1. InP/In0.1875Ga0.8125As0.1875Sb0.8125 heterojunction, strained to InAs (001): ML-HSE06 + SOC (remark: this method failed a lab check) conduction band offset Ec(In0.1875Ga0.8125As0.1875Sb0.8125) − Ec(InP) 0.18 eV
2. In0.875Ga0.125As/AlSb heterojunction, strained to InP (001): ML-HSE06 + SOC (remark: this method failed a lab check) conduction band offset Ec(AlSb) − Ec(In0.875Ga0.125As) 1.02 eV
3. Al0.6875Ga0.3125P/AlP0.3125Sb0.6875 heterojunction, strained to AlP0.3125Sb0.6875 (110): ML-HSE06 + SOC (remark: this method failed a lab check) conduction band offset Ec(AlP0.3125Sb0.6875) − Ec(Al0.6875Ga0.3125P) 0.58 eV
4. MgSe0.9375Te0.0625/ZnSe0.3125Te0.6875 heterojunction, strained to InP (110): ML-HSE06 + SOC (remark: this method failed a lab check) conduction band offset Ec(ZnSe0.3125Te0.6875) − Ec(MgSe0.9375Te0.0625) -0.01 eV
5. In0.4375Ga0.5625As/AlAs0.1875Sb0.8125 heterojunction, strained to InP (001): ML-HSE06 + SOC (remark: this method failed a lab check) conduction band offset Ec(AlAs0.1875Sb0.8125) − Ec(In0.4375Ga0.5625As) 0.86 eV
6. Si/ZnS0.375Se0.25Te0.375 heterojunction, strained to Ge (110): ML-HSE06 + SOC (remark: this method failed a lab check) conduction band offset Ec(ZnS0.375Se0.25Te0.375) − Ec(Si) 0.48 eV
7. GaAs0.1875Sb0.8125/In0.3125Al0.6875As0.0625P0.9375 heterojunction, strained to In0.25Ga0.75As (001): ML-HSE06 + SOC (remark: this method failed a lab check) conduction band offset Ec(In0.3125Al0.6875As0.0625P0.9375) − Ec(GaAs0.1875Sb0.8125) -0.28 eV
8. In0.8125Al0.125Ga0.0625As/In0.5Al0.5As0.1875Sb0.8125 heterojunction, strained to InP (001): ML-HSE06 + SOC (remark: this method failed a lab check) conduction band offset Ec(In0.5Al0.5As0.1875Sb0.8125) − Ec(In0.8125Al0.125Ga0.0625As) 0.84 eV
9. In0.5Ga0.5As0.9375Sb0.0625/Zn0.0625Cd0.9375Se heterojunction, strained to Zn0.125Cd0.875Se (001): ML-HSE06 + SOC (remark: this method failed a lab check) conduction band offset Ec(Zn0.0625Cd0.9375Se) − Ec(In0.5Ga0.5As0.9375Sb0.0625) 0.15 eV
10. AlAs0.875P0.125/In0.625Ga0.375P on InP(001): ML-HSE06 + SOC (remark: this method failed a lab check) conduction band offset Ec(In0.625Ga0.375P) − Ec(AlAs0.875P0.125) -0.15 eV
11. GaSb/Zn0.5625Mg0.4375Se0.3125Te0.6875 heterojunction, strained to InP (001): ML-HSE06 + SOC (remark: this method failed a lab check) conduction band offset Ec(Zn0.5625Mg0.4375Se0.3125Te0.6875) − Ec(GaSb) 0.19 eV
12. InAs0.125P0.4375Sb0.4375/InAs heterojunction, strained to GaSb (001): ML-HSE06 + SOC (remark: this method failed a lab check) conduction band offset Ec(InAs) − Ec(InAs0.125P0.4375Sb0.4375) -0.42 eV